Machine-learning estimates for real and hypothetical materials:

At the ML-r2SCAN+rVV10 level, Ga₇NaRb₈Br₂₄ (space group P3₁21, #152) shows a bulk modulus of 14 GPa.
According to ML-r2SCAN+rVV10, Nb₂HgRb₄S₈ (space group P1̄, #2) has a mean electron effective mass of 4 m_e.
At the ML-r2SCAN level, a neutral Hf vacancy in HfAs2 (space group C2/m) (Hf-rich) shows a formation energy of 4.2 eV.
According to ML-HSE06 with spin–orbit coupling, the In₀.₈₇₅Al₀.₁₂₅As₀.₁₂₅P₀.₈₇₅/Al₀.₉₃₇₅In₀.₀₆₂₅As heterojunction, pseudomorphic on InAs(001) (remark: this method failed a lab check) has an electron barrier from the first layer into the second of 0.3 eV.
According to ML-r2SCAN, Au₂CoLa₅ (space group Pbam, #55) has a predicted band gap of 0.0 eV.
At the ML-r2SCAN level, VZr₃Lu₉SeO₄ (space group R3̄m, #166) shows a bulk modulus of 97 GPa.
At the ML-r2SCAN with hybrid band edges level, an a-La₂Sn₂O₇/Ge gate stack (remark: a learned potential made the glass; this method failed a lab check) shows an electron barrier of 1.0 eV.
At the ML-r2SCAN level, a dilute Ge solute in Ag (space group Fm-3m) shows a heat of solution from its element of 0.5 eV.
According to ML-r2SCAN, YNi6Al6 (space group Immm) has a predicted band gap of 0.0 eV.
At the ML-r2SCAN with HSE06 band edges level, the interface between CuAl₂ and GaAs(110) (remark: this method failed a lab check) shows an electron barrier of 0.6 eV.
According to ML-r2SCAN, Sc4RhPd3 (space group P4/mmm) has a bulk modulus of 128 GPa.
At the ML-PBEsol level, Ge6AsP7 (space group P63/mmc) shows a predicted band gap of 0.1 eV.